Estimates for ideal, clean interfaces

Calculations on the TaGe2(0001)/NdSe(100) interface with ML-estimated r2SCAN+rVV10 yield an ideal work of separation of 1.8 J/m². With ML-estimated r2SCAN+rVV10, we obtain for the SiGe(110)/ZnSiAs2(101) interface an ideal work of separation of 1.53 J/m². Calculations on P-3m1 Zr5Te6(11-20) on Cmcm ScSi(010) with ML-estimated r2SCAN+rVV10 yield an ideal work of separation of 1.69 J/m². With ML-estimated r2SCAN+rVV10, we obtain for the Pt(110)/In(001) interface an ideal work of separation of 3.72 J/m². Calculations on the VN(100)/Ir(110) interface with ML-estimated r2SCAN+rVV10 yield an ideal work of separation of 3.21 J/m². Calculations on the ZrNi3(10-11)/TiS3(10-1) interface with ML-estimated r2SCAN+rVV10 (remark: this method failed a lab check: work of separation) yield an ideal work of separation of 3.09 J/m². With ML-estimated r2SCAN+rVV10, we obtain for the ScPt3(111)/Ta2O5(100) interface (remark: this method failed a lab check: work of separation) an ideal work of separation of 1.69 J/m². With ML-estimated r2SCAN+rVV10, we obtain for La(111) bonded to Li3PO4(110) (lithiophosphate type) (remark: this method failed a lab check: a work of adhesion's change between two substrates) an ideal work of separation of 0.71 J/m². With ML-estimated r2SCAN+rVV10, we obtain for the PtSi(101)/HfRu(100) interface an ideal work of separation of 4.41 J/m². With ML-estimated r2SCAN+rVV10, we obtain for the TaB(001)/As2S3(010) interface (remark: this method failed a lab check: work of separation) an ideal work of separation of 2.36 J/m². Calculations on Ba(110) on AlN(10−10) (wurtzite structure) with ML-estimated r2SCAN+rVV10 (remark: this method failed its lab check) yield an ideal work of separation of 1.58 J/m². Calculations on the SrY2O4(001)/La2O2S(0001) interface with ML-estimated r2SCAN+rVV10 yield an ideal work of separation of 1.18 J/m².